compound	symmetry	theory	ion-clamped dielectric constant
triclinic C16H26O2S2	P-1, #2	ML-DFT-r2SCAN	2.69
rhombohedral Si19BiTe8NO3	R3m, #160	ML-r2SCAN and r2SCAN+rVV10	11.2